RuSi (ruthenium monosilicide) (P2$_{1}$3, No. 198), Y$_\text{Si}$ center, in the growth that favours it most by ML-r2SCAN with HSE06 band edges (remark: further charges may be stable) -> defect formation energy at mid-gap 3.4 eV
Mg3NiS4 (I-42m), interstitial Mg, in the growth that favours it most by ML-r2SCAN with HSE06 band edges (remark: further charges may be stable) -> defect formation energy at mid-gap 2.0 eV
ZnSiO$_{3}$ (zinc metasilicate) (C2/c, No. 15), Na$_\text{Zn}$ center, in the growth that favours it most by ML-r2SCAN with HSE06 band edges (remark: further charges may be stable) -> defect formation energy at mid-gap 0.5 eV
NaZnPO$_{4}$ (sodium zinc orthophosphate) (P2$_{1}$/c, No. 14), Mg$_\text{Na}$ center, in the growth that favours it most by ML-r2SCAN with HSE06 band edges (remark: further charges may be stable) -> defect formation energy at mid-gap 0.1 eV
Mg$_{3}$BN$_{3}$ (magnesium boronitride) (P4/mmm, No. 123), Al$_\text{Mg}$ center, in the growth that favours it most by ML-r2SCAN with HSE06 band edges (remark: further charges may be stable) -> defect formation energy at mid-gap 0.0 eV
CaMnNI (Pmmn, No. 59), V$_\text{N}$ center by an ML model of the study of a defect (r2SCAN, against HSE06's band edges) (remark: further charges may be stable) -> defect formation energy at mid-gap under the most favorable growth conditions 1.2 eV
KBSeSc (Cc, No. 9), V$_\text{B}$ center, in the growth that favours it most by ML-r2SCAN with HSE06 band edges (remark: further charges may be stable) -> defect formation energy at mid-gap 1.6 eV
CuSc$_{3}$P$_{2}$Se$_{2}$ (P-4m2, No. 115), V$_\text{Cu}$ center, in the growth that favours it most by ML-r2SCAN with HSE06 band edges (remark: further charges may be stable) -> defect formation energy at mid-gap 0.2 eV